{"formula": "In2AsP (110) covered by Zn", "xc": "ML-r²SCAN with HSE06 band edges", "remark": "this method failed a lab check", "φBn [eV]": -0.01}
{"formula": "AlAs (001) covered by HfC", "xc": "ML-r²SCAN with HSE06 band edges", "remark": "this method failed a lab check", "φBn [eV]": 0.60}
{"formula": "Ca2N on Si(111), with segregated Ca", "xc": "ML-r²SCAN with HSE06 band edges", "remark": "this method failed a lab check", "φBn [eV]": 0.58}
{"formula": "TiCu2Al on InGaP2(001)", "xc": "ML-r²SCAN with HSE06 band edges", "remark": "this method failed a lab check", "φBn [eV]": 0.64}
{"formula": "SiGe (100) covered by V3Sn", "xc": "ML-r²SCAN with HSE06 band edges", "remark": "this method failed a lab check", "φBn [eV]": 0.62}
{"formula": "SiGe (100) covered by YSb", "xc": "ML-r²SCAN with HSE06 band edges", "remark": "this method failed a lab check", "φBn [eV]": 0.46}
{"formula": "AlGaN2 (10-10) covered by Tm", "xc": "ML-r²SCAN with HSE06 band edges", "remark": "this method failed a lab check; 4f levels left out", "φBn [eV]": 1.52}
{"formula": "AlGaN2 (0001) covered by Ta5Si3", "xc": "ML-r²SCAN with HSE06 band edges", "remark": "this method failed a lab check", "φBn [eV]": 1.73}